Estimated by a model fitted to DFT

When the vacancy-Ca pair (V_O–Ca_Si) in α-quartz SiO₂ in No. 154 is calculated with ML-predicted HSE06 hybrid DFT, the binding energy for p-type limit, EF = Ev (> 0 is attractive) is 2.19 eV.
We ran surrogate HSE06 hybrid DFT on the Mg-In pair (Mg_Sn–In_Sn) in cassiterite (SnO₂) and found that its binding energy for In_Sn[1-] + Mg_Sn[2-] → (In_Sn-Mg_Sn)[3-] (> 0 is attractive) is -0.79 eV.
We ran estimated HSE06 hybrid DFT on the Cu-vacancy pair (Cuᵢ–V_S) in 2H-MoS₂ in No. 194 and found that its binding energy for V_S[1-] + Cuᵢ[1+] → (V_S-Cuᵢ)[0] (> 0 is attractive) is 1.44 eV.
When As on C's site next to interstitial F in C in Fd-3m is calculated with ML-estimated HSE06 hybrid DFT, the binding energy for p-type limit, EF = Ev (> 0 is attractive) is 0.89 eV.
When Nb on Si's site next to interstitial H in 4H-SiC in P63mc is calculated with ML-HSE06 hybrid DFT, the binding energy for n-type limit, EF = Ec (> 0 is attractive) is 0.41 eV.
When the Ti-Cd pair (Ti_Ga–Cd_Ga) in α-GaN is calculated with ML-predicted HSE06 hybrid DFT, the binding energy for Cd_Ga[0] + Ti_Ga[1+] → (Cd_Ga-Ti_Ga)[1+] (> 0 is attractive) is 0.25 eV.
When the Ni-Be pair (Niᵢ–Be_Al) in zinc-blende AlAs is calculated with ML-predicted HSE06 hybrid DFT, the binding energy for Be_Al[1-] + Niᵢ[0] → (Be_Al-Niᵢ)[1-] (> 0 is attractive) is 0.23 eV.
When the Se-La pair (Se_As–La_Ga) in zinc-blende GaAs in No. 216 is calculated with ML-predicted HSE06 hybrid DFT, the binding energy for n-type limit, EF = Ec (> 0 is attractive) is 0.22 eV.
When the Ti-Bi pair (Ti_Si–Bi_Si) in diamond cubic Si in No. 227 is calculated with surrogate HSE06 hybrid DFT, the binding energy for Bi_Si[1+] + Ti_Si[0] → (Bi_Si-Ti_Si)[1+] (> 0 is attractive) is 0.21 eV.
When the Mg-Cl pair (Mg_W–Cl_S) in tungstenite (WS₂) in No. 194 is calculated with ML-HSE06 hybrid DFT, the binding energy for n-type limit, EF = Ec (> 0 is attractive) is 1.81 eV.
We ran estimated HSE06 hybrid DFT on the H-Zn pair (Hᵢ–Zn_Ge) in diamond-cubic Ge in No. 227 and found that its binding energy for neutral defects (> 0 is attractive) is 1.77 eV.
We ran ML-estimated HSE06 hybrid DFT on the Cd-Ba pair (Cd_Si–Ba_Si) in beta-Si₃N₄ and found that its binding energy for Ba_Si[0] + Cd_Si[0] → (Ba_Si-Cd_Si)[0] (> 0 is attractive) is 1.7 eV.
When the F-As pair (F_O–As_O) in o-HfO₂ in No. 29 is calculated with ML-predicted HSE06 hybrid DFT, the binding energy for As_O[5+] + F_O[1+] → (As_O-F_O)[6+] (> 0 is attractive) is -0.57 eV.
We ran ML-HSE06 hybrid DFT on the Na-C pair (Naᵢ–C_O) in c-In₂O₃ and found that its binding energy for n-type limit, EF = Ec (> 0 is attractive) is 0.07 eV.
We ran ML-predicted HSE06 hybrid DFT on the Sr-Sn pair (Sr_In–Sn_In) in cubic InP in No. 216 and found that its binding energy for p-type limit, EF = Ev (> 0 is attractive) is 0.22 eV.
When Ag on Zn's site next to K on Zn's site in zincite (ZnO) is calculated with ML-HSE06 hybrid DFT, the binding energy for EF = Ev + Eg/2 (> 0 is attractive) is 0.13 eV.
We ran ML-estimated HSE06 hybrid DFT on the Si-Be pair (Si_Hf–Be_Hf) in HfZrO₄ in No. 7 (long-range-ordered alloy) and found that its binding energy for Be_Hf[2-] + Si_Hf[0] → (Be_Hf-Si_Hf)[2-] (> 0 is attractive) is 0.76 eV.
We ran ML-HSE06 hybrid DFT on the Li-Ca pair (Li_Zn–Ca_Zn) in InGaZnO₄ in No. 10 (long-range-ordered alloy) and found that its binding energy for p-type limit, EF = Ev (> 0 is attractive) is 0.25 eV.
When the Be-Zr pair (Beᵢ–Zr_Ce) in cubic CeO₂ is calculated with ML-estimated HSE06 hybrid DFT, the binding energy for Zr_Ce[0] + Beᵢ[2+] → (Zr_Ce-Beᵢ)[2+] (> 0 is attractive) is 0.55 eV.
When Ag on Ge's site next to B on Ge's site in zinc-blende SiGe in F-43m (an ordered alloy) is calculated with ML-estimated HSE06 hybrid DFT, the binding energy for Ag_Ge[1-] + B_Ge[1-] → (Ag_Ge-B_Ge)[2-] (> 0 is attractive) is -0.02 eV.
We ran ML-HSE06 hybrid DFT on the vacancy-K pair (V_Hf–K_Si) in HfSiO₄ in No. 141 and found that its binding energy for K_Si[1-] + V_Hf[4-] → (K_Si-V_Hf)[5-] (> 0 is attractive) is 1.12 eV.
We ran surrogate HSE06 hybrid DFT on Hf on Al's site next to Na on Al's site in wurtzite AlN in P63mc and found that its binding energy for neutral defects (> 0 is attractive) is 4.57 eV.
We ran ML-HSE06 hybrid DFT on Cu on La's site next to interstitial Na in hexagonal La2O3 in P-3m1 and found that its binding energy for neutral defects (> 0 is attractive) is 4.57 eV.
We ran ML-HSE06 hybrid DFT on the Zn-W pair (Zn_Y–W_Y) in C-type Y₂O₃ and found that its binding energy for W_Y[2+] + Zn_Y[1-] → (W_Y-Zn_Y)[1+] (> 0 is attractive) is 1.02 eV.
When the Fe-W pair (Feᵢ–W_Sc) in cubic Sc₂O₃ is calculated with surrogate HSE06 hybrid DFT, the binding energy for W_Sc[2-] + Feᵢ[0] → (W_Sc-Feᵢ)[2-] (> 0 is attractive) is 1.21 eV.
When the Zr-Li pair (Zr_Al–Li_Al) in sapphire (Al₂O₃) is calculated with surrogate HSE06 hybrid DFT, the binding energy for neutral defects (> 0 is attractive) is 5.89 eV.
We ran ML-predicted HSE06 hybrid DFT on La on Zr's site next to interstitial Mn in monoclinic ZrO2 in P21/c and found that its binding energy for neutral defects (> 0 is attractive) is 3.23 eV.
When the Ca-Ag pair (Ca_Ga–Ag_Ga) in monoclinic Ga₂O₃ is calculated with ML-predicted HSE06 hybrid DFT, the binding energy for EF = Ev + Eg/2 (> 0 is attractive) is -0.31 eV.
When the Nb-Fe pair (Nb_W–Fe_W) in 2H-WSe₂ is calculated with estimated HSE06 hybrid DFT, the binding energy for EF = Ev + Eg/2 (> 0 is attractive) is -0.07 eV.
We ran estimated HSE06 hybrid DFT on Lu on Ca's site next to a vacancy of F in CaF2 in Fm-3m and found that its binding energy for Lu_Ca[1+] + V_F[1+] → (Lu_Ca-V_F)[2+] (> 0 is attractive) is -0.66 eV.
We ran estimated HSE06 hybrid DFT on Mn on Ti's site next to Sc on Ti's site in rutile TiO2 in P42/mnm and found that its binding energy for Mn_Ti[1+] + Sc_Ti[1-] → (Mn_Ti-Sc_Ti)[0] (> 0 is attractive) is 0.11 eV.
When In on Si's site next to In on Si's site in Si2N2O in Cmc21 is calculated with ML-HSE06 hybrid DFT, the binding energy for p-type limit, EF = Ev (> 0 is attractive) is 0.42 eV.